ML estimates for real and hypothetical materials (not calculations):

Q: What does ML-r2SCAN+rVV10 give for amorphous hafnium silicon oxynitride (Si/(Hf+Si) = 0.41, N/(N+O) = 0.47) (remark: a learned potential made the glass)?
A: The mass density ρm is 7.27 g cm⁻³.

Task: estimate the ML-DFT-r2SCAN result for amorphous Fe0.4Co0.38Zr0.13Si0.09 alloy (remark: a learned potential made the glass).
Answer: mass density ρm 7.62 g cm⁻³

Task: estimate the ML-r2SCAN+rVV10 result for a-B0.53Bi0.28La0.15Ge0.04O1.52 (remark: a learned potential made the glass).
Answer: mass density ρm 5.52 g cm⁻³

Task: estimate the ML-r2SCAN+rVV10 result for amorphous As49P21Te30 (remark: a learned potential made the glass).
Answer: mass density ρm 4.84 g cm⁻³

Task: estimate the ML-r2SCAN+rVV10 result for amorphous hafnium aluminum lanthanum oxynitride (Al/(Hf+Al+La) = 0.08, La/(Hf+Al+La) = 0.07, N/(N+O) = 0.55) (remark: a learned potential made the glass).
Answer: mass density ρm 9.39 g cm⁻³

Q: What does ML-DFT-r2SCAN give for amorphous Ni53Au41Ca6 (remark: a learned potential made the glass)?
A: The mass density ρm is 12.97 g cm⁻³.

Q: What does ML-r2SCAN+rVV10 give for amorphous Hf47Ta34Cr19 oxide (remark: a learned potential made the glass)?
A: The mass density ρm is 7.77 g cm⁻³.

Task: estimate the ML-DFT-r2SCAN result for a-Co0.31Ta0.14Ti0.09B0.46 (remark: a learned potential made the glass).
Answer: mass density ρm 9.03 g cm⁻³

Task: estimate the ML-r2SCAN+rVV10 result for amorphous silicon strontium zirconium oxynitride (Sr/(Si+Sr+Zr) = 0.3, Zr/(Si+Sr+Zr) = 0.17, N/(N+O) = 0.19) (remark: a learned potential made the glass).
Answer: mass density ρm 3.72 g cm⁻³

Task: estimate the ML-r2SCAN+rVV10 result for amorphous hafnium titanium oxynitride (Ti/(Hf+Ti) = 0.25, N/(N+O) = 0.35) (remark: a learned potential made the glass).
Answer: mass density ρm 8.65 g cm⁻³

Task: estimate the ML-DFT-r2SCAN result for amorphous Fe73B12Hf15 (remark: a learned potential made the glass).
Answer: mass density ρm 9.19 g cm⁻³

Task: estimate the ML-r2SCAN+rVV10 result for amorphous 63SiO2·37TiO2 (remark: a learned potential made the glass).
Answer: mass density ρm 2.64 g cm⁻³